Surrogate-model predictions

According to estimated HSE06, W(i) in charge state +1 in HfO2 (polar orthorhombic) has a kinetic barrier to long-range diffusion of 2.71 eV.

According to estimated r2SCAN, interstitially diffusing Ge in charge state -2 in ZrO2 (P21/c) (monoclinic) has a kinetic barrier to long-range diffusion of 1.9 eV.